Rb3CaTbZrSb4 [P1] by ML-HSE06 hybrid DFT (remark: 4f levels left out) => estimated band gap 1.27 eV
bismuth zinc titanate (Bi2ZnTiO6) [P-1], (01-1) facet, from the bulk band edges by ML-r2SCAN+U => ionization potential 6.13 eV
1L-PtS2 supported on PdTe2 by ML-r2SCAN+rVV10 => unrelaxed work of separation 0.27 J/m²
β-AlGaO3/β-(AlxGa1−x)2O3 (x = 0.375) heterojunction, (010) orientation, at the in-plane lattice constant of β-In0.25Ga1.75O3 by an ML model of a dielectric-dependent hybrid + spin-orbit coupling (remark: this method failed a lab check) => electron barrier from the first layer into the second -0.29 eV
I4/mcm Co2B(101) on P42/mnm TiO2(100) by ML-r2SCAN+rVV10 (remark: this method failed a lab check) => work of separation 1.36 J/m²
Hf23.8Al6.9Ti3.8O65.5 glass by ML-r2SCAN+rVV10 (remark: a learned potential made the glass) => formation energy -3.60 eV/atom
Sr2OS [I-42d], (102) facet by ML-r2SCAN meta-GGA => ionization potential 3.70 eV
ordered ZnSi0.5Sn0.5BiSb [R3m] by ML-r2SCAN+rVV10 => formation energy 0.08 eV per atom